Estimates, from a fitted model

# ML-estimated average volume per atom [Å³]; ML-estimated modulus of compression [gigapascals]; ML-estimated enthalpy of formation [eV/at.]
CsInH8N4 is 11.62 24.2 -0.27
SiH2N2 is 9.84 42.2 -0.73
Ce₈As₂S₁₅ is 24.1 63 -2.02
FeN₂O₂S₂ is 16.86 22.4 -0.40
CaH5C4N2OF2 is 10.17 20.8 -0.87
Ta₁₅Ca₂O₃₂ is 12.13 187 -2.94
In₂Sr₇Te₆F₈ is 23.9 45.4 -2.71
FeH10N2Cl4O is 11.73 22.1 -0.79
Nb₃Ba₅O₁₆ is 15.29 73 -2.78
CsV₀.₁₆Zn₀.₈₄Br₃ is 34.1 14.0 -1.56
KSiS₂ is 26.0 20.5 -1.21
Na2Zr3MoSeN3 is 15.07 119 -1.37
Mn₃KSi₄NO₁₄ is 13.03 83 -2.46
BaK₂GeS₅ is 27.6 23.5 -1.37
VTl₃F₆ is 18.81 30.7 -2.39
TlHf₃ is 21.7 110 -0.19
InSmBa₃Se₆ is 30.0 42.0 -1.92
NbLiK₂S₄ is 26.5 18.8 -1.37
Sm₃K₉Er₇Li₃O₂₁ is 15.66 82 -3.04
VNaRb₂Cl₆ is 26.3 21.6 -2.00
DyNaBrO₃ is 16.50 55 -2.34
RbMn₀.₃Fe₀.₇C₃N₃ is 17.08 40.0 -0.16
Ge₂Rh₃S₂ is 15.70 136 -0.55
NdW3P2O22 is 17.08 32.8 -1.85